Estimated by a model fitted to DFT

Task: estimate the ML-predicted r²SCAN+rVV10 result for a NiSi2(111) (Fm-3m)/NiSb2(010) (Pnnm) junction.
Answer: work of interfacial separation 1.31 J m-2

Task: estimate the ML-predicted r²SCAN+rVV10 result for a V3Sb(100) (Pm-3n)/Ca3PN(110) (Pm-3m) junction (remark: this method failed a lab check: work of separation).
Answer: work of interfacial separation 2.09 J m-2

Task: estimate the ML-predicted r²SCAN+rVV10 result for a ZrO2(101) (P4_2/nmc)/CaPtO3(010) (Cmcm) junction.
Answer: work of interfacial separation 1.33 J m-2

Task: estimate the ML-predicted r²SCAN+rVV10 result for a TaAs2(20-1) (C2/m)/Ru(0001) (P6_3/mmc) junction.
Answer: work of interfacial separation 3.51 J m-2